# Neural-network predictions for real and hypothetical materials (not calculations)

Crystal, Symmetry, Theory, Result
Ti2BaZn3, P-6, ML-r2SCAN, density 5.68 g/cm^3
Ta6FeSb2Ir9, P-43m, ML-r2SCAN, lowest volume plasmon energy Ep 18.5 eV